Na₂S₁₂Zn₁₁ (#164)
functional: ML-r²SCAN
electronic permittivity by r2SCAN: 5.2

Y2BiSb3O9 (P1)
functional: ML-HSE
electronic permittivity: 4.4

LaYV2O8 (I-4m2)
functional: ML-HSE
electronic permittivity: 3.7

Ba₉Bi₂NaPrTe₁₀ (#2)
functional: ML-r²SCAN
electronic permittivity by r2SCAN: 6.7

Be₂O₇Rb₂Si₂ (#147)
functional: ML-HSE
electronic permittivity: 2.5

Cs₂NiS₄Ta (#70)
functional: ML-r²SCAN
electronic permittivity by r2SCAN: 4.3

AcBrCl₂ (#6)
functional: ML-HSE
electronic permittivity: 3.4

K₂N₂O₅ (#46)
functional: ML-r2SCAN and HSE06
electronic permittivity: 2.1

BaCoCuFeO₅ (#99)
functional: ML-HSE
electronic permittivity: 5.0

KLi₆NbO₆ (#36)
functional: ML-r²SCAN
electronic permittivity: 3.1

Mo₂Na₂O₇ (#46)
functional: ML-r²SCAN
electronic permittivity by r2SCAN: 4.1

Ag₄O₄STe (#198)
functional: ML-r²SCAN
electronic permittivity by r2SCAN: 6.4

Ba₂InS₅Sc (#36)
functional: ML-r2SCAN and r2SCAN+rVV10
electronic permittivity: 5.6

Cs₂F₆Th (#164)
functional: ML-r²SCAN
electronic permittivity by r2SCAN: 2.3

Ni₂O₄Zr (#88)
functional: ML-HSE
electronic permittivity: 5.1

BrO₄Y₃ (#63)
functional: ML-HSE
electronic permittivity: 3.5